Within ML-HSE06, Bi3CaSe6 (No. 11) is found to have a predicted band gap of 0.00 eV.
Within ML-HSE06, Cs4GeSe4 (No. 114) is found to have a predicted band gap of 2.94 eV.